Approximate values: calculated results with some random noise added.

Checked the approximate HSE06 association energy (> 0 is attractive) for neutral defects for a pair made of a Se-for-As substitution and a Se-for-As substitution (SeAs–SeAs) in cubic GaAs and got -0.27 eV.
In the approximate r2SCAN description of Ga in place of Ge or Si at the interface of Si0.5Ge0.5 on Si(111) (0.65×10¹⁴ per cm²) (remark: the alloy is an ordered stand-in), the E(solute at interface) − E(solute in bulk Si₀.₅Ge₀.₅) is about 0.13 eV.
The entry for Cr interstitial migration in polar orthorhombic HfO₂ (neutral, unpaired electrons: 2) (remark: If the spin changes on the way, to 4 unpaired electrons, the barrier in r2SCAN could be as low as 1.75 eV; If the spin changes on the way, to 4 unpaired electrons, the barrier in HSE06 could be as low as 1.60 eV) records the approximate r2SCAN upper bound for the barrier height of long-range 3-D migration as about 3.42 eV.
Our approximate HSE06 estimate of the (+/0) CTL above the VBM for B on Al's site in wurtzite AlN (P63mc) is 0.1 eV.
In the approximate r2SCAN+rVV10 with HSE06 band edges description of Mo (110)/monolayer PtS₂ (remark: this method failed a lab check: a barrier's change between two contacts, against spectra), the Schottky barrier to the valence band is about 1.00 eV.
Approximate HSE06 with spin–orbit coupling | the junction between In₀.₂₅Ga₀.₇₅Sb and InAs₀.₈₁₂₅Sb₀.₁₈₇₅, (001) orientation, at the in-plane lattice constant of InAs | valence band lineup (In₀.₂₅Ga₀.₇₅Sb measured from InAs₀.₈₁₂₅Sb₀.₁₈₇₅) | about 0.51 eV
If you need the impurity-vacancy binding energy (positive for attraction) for diffusion of Ni-site vanadium via Ni vacancies in fcc Ni, approximate r2SCAN gives about 0.0 eV.
Next is a pair made of an In-for-Ga substitution and a N monovacancy (InGa–VN) in α-GaN, where approximate HSE06 puts the (3+/2+) CTL above the VBM at about 0.15 eV.
According to approximate r2SCAN, the vacancy formation energy (VFE) for diffusion of Rh-site Ge via Rh vacancies in fcc Rh equals about 1.53 eV.
Approximate r2SCAN+rVV10 with HSE06 band edges valence band lineup (ZrSSe measured from PtSeTe) for a vertical PtSeTe/ZrSSe heterostructure of monolayers (remark: unreliable, as it has next to no gap; this method failed a lab check: barrier for holes): -1.28 eV.
In the case of a pair made of a Sc-for-Hf substitution and a Sr-for-Hf substitution (ScHf–SrHf) in monoclinic HfO₂ (P2₁/c) (remark: the host may rearrange around Sc_Hf–Sr_Hf(0); the host may rearrange around Sr_Hf(0)), the association energy (> 0 is attractive) for neutral defects from approximate HSE06 is 0.99 eV.
Modelling K interstitial migration in wurtzite ZnO (+1 charge state) with approximate r2SCAN, one finds that the upper bound for the barrier height of long-range 3-D migration is about 1.1 eV.
